## Mn₃K₂H₄F₄ (space group Imm2)
ML-r2SCAN results
predicted band gap: 2.31 eV

## amorphous Si57Zr43 oxide
ML-r2SCAN+rVV10 results
remark: a learned potential made the glass
formation energy: -3.22 eV/atom

## FePt on amorphous SiO2
ML-r2SCAN results
remark: a learned potential made the glass; this method failed a lab check
effective work function: 4.73 eV

## Li2ZnSiTe2Se2 (space group C2)
ML-r2SCAN+rVV10 results
formation energy: -0.77 eV/atom

## InP₀.₆₈₇₅As₀.₃₁₂₅/Ga₀.₄₃₇₅In₀.₅₆₂₅As heterostructure (substrate: GaSb(001))
ML-HSE06 + spin-orbit coupling results
remark: this method failed a lab check
hole barrier from the first layer into the second: -0.29 eV

## Mg₂Ba₃As₂F₄ (space group I4/mmm)
ML-HSE06 results
predicted band gap: 2.23 eV

## Mo, dilute solid solution of tungsten
ML-r2SCAN results
heat of solution from its element: -0.18 eV

## HgNbLi₃RbCl₁₀ (space group P3̄1c)
ML-r2SCAN results
remark: without LO-TO splitting
highest zone-center phonon frequency: 377 cm-1

## non-crystalline 53.6Ta₂O₅-25Y₂O₃-21.4ZrO₂ (mol%)
ML-r2SCAN+rVV10 results
remark: a learned potential made the glass
Young's modulus: 105 GPa

## V2GeSiAs2 (space group P4/nmm)
ML-r2SCAN results
formation energy: -0.37 eV/atom

## SrMg₂N₂(101) (space group I4/mmm)
ML-r2SCAN results
ionization energy: 2.68 eV

## BiTi₇Mn₄Cu₄O₂₄ (space group R3)
ML-r2SCAN results
bulk modulus: 171 GPa

## BaZr₄As₆O₂₄ (space group R3̄)
ML-r2SCAN results
electronic permittivity: 3.09

## R-3m RbLuS2(0001) on R-3m CuCrO2(1-102)
ML-r2SCAN+rVV10 with HSE06 band edges results
valence offset (film less substrate): 1.98 eV

## non-crystalline Sb₁₄Se₇₉S₇
ML-r2SCAN results
remark: a learned potential made the glass
static dielectric constant: 12.7

## Au₃Cs₂(100) (space group Immm)
ML-PBEsol results
surface energy: 0.31 J/m2

## CoSc₂O₅(110) (space group Cmc2₁)
ML-r2SCAN+rVV10 results
ionization energy: 5.69 eV

## Ag₂SnGeSe₄ (space group P3₁21), antimony substitutional on tin (Sb(Sn))
ML-HSE06 results
remark: further charges may be stable
transition level above valence band (+1/0): 1.04 eV

## Li₃N₅O₆ (space group Cmc2₁), v(Li) migration, ion charge: 1, path: the easiest
ML-HSE06 on a learned potential's paths results
migration barrier: 0.48 eV

## IrS2 (space group P-3m1), (0001) surface
ML-r2SCAN results
work function: 6.12 eV

## AlSn₃Co₄Sr₂ (space group P4̄m2)
ML-r2SCAN results
plasma frequency: 2.07 eV

## CoIrPt14 (space group Fm-3m), (111) surface
ML-RPBE results
adsorption energy of H by RPBE: -0.42 eV

## LaSi2In (space group P4/mmm)
ML-r2SCAN results
shear modulus: 42.8 GPa

## Ni(001) on a LaGaO₃(120) substrate
ML-r2SCAN+rVV10 with HSE06 band edges results
electron barrier: 2.40 eV